Surrogate-model predictions

{"compound": "SiC", "space_group": "F-43m", "system": "substitutional Fe on the C sublattice diffusing with a C vacancy in the +1 charge state, 3C", "method": "estimated HSE06", "migration barrier [eV]": 5.45}